Cu$_2$CdSiTe$_4$ (001) with an Er (0001) overlayer; ML-r²SCAN+rVV10 with HSE06 band edges (remark: this method failed a lab check; 4f levels left out); Schottky barrier to the conduction band: 0.7 eV
Rb$_2$Se (110) with a HoTe (100) overlayer, lattice match 2; ML-r²SCAN+rVV10 with HSE06 band edges (remark: this method failed a lab check; 4f levels left out); Schottky barrier to the conduction band: 0.2 eV
XeF$_4$ (10-2) with a NbSe$_2$ (0001) overlayer; ML-r²SCAN+rVV10 with HSE06 band edges (remark: this method failed a lab check); Schottky barrier to the conduction band: 0.8 eV
Ba$_2$OTe (001) with a Na (110) overlayer; ML-r²SCAN+rVV10 with HSE06 band edges (remark: this method failed a lab check); Schottky barrier to the conduction band: 0.1 eV